Surrogate-model predictions

According to surrogate HSE06, Fe on Al's site next to Hf on Al's site in wurtzite AlN (remark: shallow levels aren't counted) has a 0/-1 ionization level above the VBM of 5.11 eV.
At the estimated HSE06 level, the B-on-C substitution paired with substitutional In on the Si site at nearest-neighbour distance in 4H-SiC (remark: shallow levels aren't counted) shows an energy of the 0/-1 transition above the valence band top of 1.12 eV.